Q: What does ML-r²SCAN+rVV10 shifted to the HSE06 gap give for BaNa3Sb2F15 (space group Pcca)?
A: The Abbe number is 90.

Task: estimate the ML-r²SCAN result for tetragonal LaYNi4Ir2 (space group No. 123).
Answer: absorption of a small sphere in water (400 to 700 nm) 13.6 μm²/μm³

Q: What does ML-r²SCAN give for rhombohedral lithium titanium phosphate?
A: The electron mass (in the ab plane) is 13.3 m_e.

Task: estimate the ML-r²SCAN+rVV10 result for C18H20Ta4O4 (space group P1).
Answer: estimated gap slope with log volume 1.12 eV

Q: What does ML-r²SCAN+rVV10 shifted to the HSE06 gap give for triclinic C5H6AgClN4O6 (space group No. 2)?
A: The onset of direct absorption at 10 per μm is 4.98 eV.

Task: estimate the ML-r²SCAN result for rhombohedral Au3GeSb (space group No. 160).
Answer: interband ε2 (0.75 eV) 33.4

Task: estimate the ML-r²SCAN result for orthorhombic TaCuNiCo (space group No. 47).
Answer: sunlight absorbed by an opaque piece 42.1 %

Task: estimate the ML-r²SCAN result for Ti3RhZn2 (space group P4/mmm).
Answer: interband ε2 (1.25 eV) 34.1

Q: What does ML-r²SCAN+rVV10 and r²SCAN give for Ag3NbS4 (space group P-43m)?
A: The largest shear d is 6.6 pC/N.

Q: What does ML-r²SCAN+rVV10 give for triclinic C6H12Br2O4Pt (space group No. 2)?
A: The volume is 10.7 Å³/atom.

Task: estimate the ML-r²SCAN result for AgIr16PdO6 (space group R3m).
Answer: plasmonic quality −ε1/ε2 at 633 nm 0.14

Q: What does ML-r²SCAN give for orthorhombic Mg3Ir3Ga (space group No. 65)?
A: The elastic constant (C66) is 71.5 GPa.

Q: What does ML-r²SCAN give for cubic RhNiCuGe (space group No. 223)?
A: The reflectance (dip in reflectance) is 43.8 %.

Q: What does ML-r²SCAN give for rhombohedral Ca3ZnO6 (space group No. 148)?
A: The vibrational free energy (50 K) is 58.0 meV/atom.

Q: What does ML-r²SCAN give for tetragonal TiNiPd6 (space group No. 123)?
A: The reflectance (650 nm) is 65.8 %.

Q: What does ML-r²SCAN with spin–orbit coupling give for monoclinic Te7H5NaOS (space group No. 15)?
A: The valence spin splitting coefficient α is 0.0000 eV Å.